Surrogate-model predictions

[ML-r2SCAN+rVV10] orthorhombic Ti3B4(001) deposited on orthorhombic BaAu2P4(001) (remark: this method failed a lab check: work of separation): work of separation (WoS) = 2.7 J/m2
[ML-r2SCAN+rVV10] hexagonal YSi2(10-11) deposited on orthorhombic BaCO3(001) (remark: this method failed a lab check: work of separation): work of separation (WoS) = 0.5 J/m2